## SrMnF4 [I41/a]
ML-r2SCAN+U and HSE06 results
optical dielectric constant: 2.17

## KNaAl2Te2Se2 [C2/c], neutral Se vacancy, Se-rich
ML-r²SCAN results
defect formation energy: 3.24 eV

## In0.8125Ga0.1875As/Si0.71875Ge0.28125 heterojunction (substrate: GaAs(001))
ML-HSE06 with spin–orbit coupling results
remark: this method failed a lab check
valence band lineup (In0.8125Ga0.1875As measured from Si0.71875Ge0.28125): 0.22 eV

## KBaP [P4/nmm]
ML-r2SCAN+rVV10 results
average electron effective mass: 0.36 mₑ

## Zr3BN5 [C2/m]
ML-r²SCAN results
shear modulus: 100 GPa

## LaTi2SnBiRu2S11 [P21/c]
ML-HSE results
predicted E_gap: 1.30 eV

## Al(111) on YF3(010) (β-YF3 structure)
ML-r2SCAN+rVV10 with HSE06 band edges results
Schottky barrier height for electrons: 3.01 eV

## Pd2RhSe4 [P-1], neutral vacancy on the palladium sublattice (V_Pd), at the Pd-rich extreme
ML-r²SCAN results
defect formation energy: 1.34 eV

## Ba3AuN [P21/m]
ML-r²SCAN results
heat of formation: -0.59 eV per atom

## Sr6Zr2Zn4Ir3Rh3 [P2/m]
ML-r2SCAN+rVV10 results
Drude plasma energy ħΩ_p: 2.51 eV

## Zr3Te [P4/mmm]
ML-r2SCAN+rVV10 results
Drude plasma energy ħΩ_p: 3.98 eV

## SrAg3GaSe4 [C2/m]
ML-r²SCAN results
static εr: 16.3

## Y6GaCSe3O [Pnnm]
ML-r2SCAN+rVV10 results
K0: 90 GPa

## melt-quenched amorphous Te0.33Ta0.29Ti0.2Sc0.18O2.055
ML-r2SCAN with HSE06's shift results
remark: a learned potential made the glass; this method failed a lab check
predicted Tauc-plot optical bandgap: 3.98 eV

## Nb2C(0001) covered by Cr(110)
ML-r2SCAN+rVV10 results
remark: this method failed a lab check
work of interfacial separation per unit area: 4.81 J/m²

## Cu2CdSnS4 [I-42m], Ni on Cu's site, in the growth that favours it most
ML-r2SCAN with HSE06 band edges results
remark: further charges may be stable
defect formation energy E^f for a mid-gap Fermi level: 0.50 eV

## SrCl3 [C2/m], strontium vacancy (V_Sr) diffusion, path: the easiest
ML-r2SCAN on a learned potential's paths results
activation barrier for hopping: 0.99 eV

## ErBi2O4I [P4/mmm]
ML-r²SCAN results
K0: 76 GPa

## C16H18O2 [Fdd2]
ML-r²SCAN results
shear modulus: 5.0 GPa

## CoSi(001) covered by Tl(0001)
ML-r2SCAN+rVV10 results
remark: this method failed a lab check
work of interfacial separation per unit area: 1.51 J/m²

## LaCuO2 [P4/mmm], neutral vacancy on the oxygen sublattice (V_O), at the O-rich extreme
ML-r²SCAN results
defect formation energy: 4.11 eV

## CaYGe3 (10-4) surface [P21/m]
ML-r²SCAN results
work function φ: 3.69 eV

## GaAs0.375Sb0.625/Hg0.25Cd0.75S heterojunction (substrate: Hg0.6875Zn0.3125Se(001))
ML-HSE06 with spin–orbit coupling results
remark: this method failed a lab check
conduction band lineup (Hg0.25Cd0.75S measured from GaAs0.375Sb0.625): -0.56 eV

## SiO2/HfO2 (amorphous, oxide dipole layer with Lu/Cs = 75/25)
ML-r²SCAN results
remark: a learned potential made the glass; this method failed a lab check; the HfO2 is largely crystalline
threshold-voltage change (ΔVTH): -0.626 V